Y₂TiGa₂ (No. 127) | ML-DFT-r2SCAN | negative ratio of transverse to axial strain: 0.227
BO(NO₃) (No. 54) | ML-r2SCAN+rVV10 | hydrostatic bulk modulus: 21 GPa
SrCu₇Sb₂Pd₂Rh (No. 129) | ML-DFT-r2SCAN | Debye sound velocity vD: 2.17 km s⁻¹
Be2Al2Se5 (P-3m1) | ML-r2SCAN+rVV10 | predicted volume deformation potential of the minimum direct band gap: -0.80 eV
titanium diantimonide (No. 12) | ML-DFT-r2SCAN | imaginary part of the dielectric constant at a wavelength of 633 nm: 26.8
Ag₂InGaO₄ (No. 164), Mg_In | ML-r2SCAN with HSE06 band edges (remark: further charges may be stable) | transition level ε(0/1-) measured down from the CBM: 1.46 eV
OsS4O4I2 (Cmcm) | ML-r2SCAN with spin–orbit coupling | VB spin splitting: 0.00 meV
LaPtIn₄ (No. 51) | ML-DFT-r2SCAN | elastic stiffness C66: 35.4 GPa
BaY₄Zn₄In₅Cu₁₀ (No. 157) | ML-DFT-r2SCAN | R_min at the reflectivity dip: 50.0 %
CeTa₃SbH₂O₁₀ (No. 1) | ML-r2SCAN+rVV10 | energy separation between the two highest valence bands: 1.104 eV
CaZr2Sb2Te2O16 (R-3m) | ML-DFT-r2SCAN | average phonon frequency ⟨ω⟩: 390 cm-1
Y₄N₂TeS₂ (No. 12) | ML-DFT-r2SCAN | r2SCAN band gap without spin-orbit coupling: 0.95 eV